# Learned estimates of DFT results for real and hypothetical materials (not calculations)

Compound, Symmetry, Functional, r2SCAN band gap without spin-orbit coupling [eV]
N20H10O2, C2/c, ML-r²SCAN, 3.9
Na8Ca5GeP7, P2, ML-r²SCAN, 0.5
Hg2CaFe(SeN)6, Fm-3m, ML-r²SCAN, 0.6
RbZnB3H12, P21/c, ML-r²SCAN, 6.5
SrYb(CO2)Cl2, Cm, ML-r²SCAN, 0.8
SnTlP2Te6, C2221, ML-r²SCAN, 0.4
LaPO4, P21/c, ML-r²SCAN, 5.6
LaAg2GaS4, P1, ML-r²SCAN, 1.1
S14H13BrF4N2Si, P-1, ML-r²SCAN, 2.8
ZrAuF7, P21, ML-r²SCAN, 2.5
K2AuI5, I4mm, ML-r²SCAN, 0.5
Ga3O3(AsO4), R3m, ML-r²SCAN, 3.5
CaGeS4, Immm, ML-r²SCAN, 1.5
sodium cadmium bromide (NaCdBr3), R-3, ML-r²SCAN, 3.7
francium barium tantalum oxide (FrBa2Ta3O10), P-4, ML-r²SCAN, 2.7
SrNa3B5O10, P-1, ML-r²SCAN, 5.1
MnSi2O6, P1, ML-r²SCAN, 2.0
Sr3Te4O11, P-1, ML-r²SCAN, 3.7
H3GaO3, P-1, ML-r²SCAN, 4.7
Nb2Rh2InBi intermetallic, I-42d, ML-r²SCAN, 0.7
lead zirconium palladium oxide (Pb5Zr3Pd2O15), Cm, ML-r²SCAN, 1.4
La2H4S, R-3m, ML-r²SCAN, 2.4
calcium magnesium mercury chloride (Ca2MgHgCl8), R-3m, ML-r²SCAN, 3.0
yttrium technetium cobalt antimonide (YTcCo2Sb2), Pmn21, ML-r²SCAN, 0.4